Machine-learning estimates for materials that may not exist (not calculations):

When the ZrTe2–1L WS2 interface is calculated with ML-r2SCAN+rVV10, the ideal work of separation (unrelaxed) is 0.27 J/m2.

We ran ML-r2SCAN+rVV10 on the Zr(10-10)–1L ZrSe2 interface and found that its ideal work of separation (unrelaxed) is 2.46 J/m2.

We ran ML-r2SCAN+rVV10 on the PdBi2–1L SnS2 interface and found that its ideal work of separation (unrelaxed) is 0.43 J/m2.

We ran ML-r2SCAN+rVV10 on the Sb(01-12)–1L MoSSe (S side down) interface and found that its ideal work of separation (unrelaxed) is 0.37 J/m2.

We ran ML-r2SCAN+rVV10 on the TiS2–1L Bi2Te3 interface and found that its ideal work of separation (unrelaxed) is 0.26 J/m2.

We ran ML-r2SCAN+rVV10 on monolayer WSe2 on Ni(100) and found that its ideal work of separation (unrelaxed) is 1.25 J/m2.

We ran ML-r2SCAN+rVV10 on the ZrC(100)–1L WSSe (S side down) interface and found that its ideal work of separation (unrelaxed) is 0.54 J/m2.

We ran ML-r2SCAN+rVV10 on the Pd(100)–1L SnSe interface and found that its ideal work of separation (unrelaxed) is 2.52 J/m2.

We ran ML-r2SCAN+rVV10 on the ZrN(100)–1L WS2 interface and found that its ideal work of separation (unrelaxed) is 1.05 J/m2.

We ran ML-r2SCAN+rVV10 on the NiSi2(110)–1L GeSe interface and found that its ideal work of separation (unrelaxed) is 0.72 J/m2.

When monolayer ZrS2 on Rh(111) is calculated with ML-r2SCAN+rVV10, the ideal work of separation (unrelaxed) is 1.92 J/m2.

We ran ML-r2SCAN+rVV10 on monolayer MoSi2N4 on ZrSiS and found that its ideal work of separation (unrelaxed) is 0.32 J/m2.

When the VTe2–1L PtS2 interface is calculated with ML-r2SCAN+rVV10, the ideal work of separation (unrelaxed) is 0.29 J/m2.

We ran ML-r2SCAN+rVV10 on the Zn(10-10)–1L α-In2Se3 (tetrahedral In down) interface and found that its ideal work of separation (unrelaxed) is 0.31 J/m2.

When the Pt(111)–1L PdSe2 interface is calculated with ML-r2SCAN+rVV10, the ideal work of separation (unrelaxed) is 1.78 J/m2.

We ran ML-r2SCAN+rVV10 on monolayer PtSe2 on HfSiS and found that its ideal work of separation (unrelaxed) is 0.30 J/m2.

We ran ML-r2SCAN+rVV10 on monolayer HfS2 on RuAl(110) and found that its ideal work of separation (unrelaxed) is 1.61 J/m2.

When the Au(111)–1L GeS interface is calculated with ML-r2SCAN+rVV10, the ideal work of separation (unrelaxed) is 0.82 J/m2.

When the NbS2–1L α-In2Se3 (octahedral In down) interface is calculated with ML-r2SCAN+rVV10, the ideal work of separation (unrelaxed) is 0.27 J/m2.

We ran ML-r2SCAN+rVV10 on the Sb(01-12)–1L BiOCl interface and found that its ideal work of separation (unrelaxed) is 0.26 J/m2.

We ran ML-r2SCAN+rVV10 on monolayer h-BN on CoSi2(111) and found that its ideal work of separation (unrelaxed) is 0.29 J/m2.

We ran ML-r2SCAN+rVV10 on the CuZn(110)–1L ZrNCl interface and found that its ideal work of separation (unrelaxed) is 0.28 J/m2.

When the Rh(111)–1L PdS2 interface is calculated with ML-r2SCAN+rVV10, the ideal work of separation (unrelaxed) is 2.08 J/m2.

When the Y(10-10)–1L GaTe interface is calculated with ML-r2SCAN+rVV10, the ideal work of separation (unrelaxed) is 4.48 J/m2.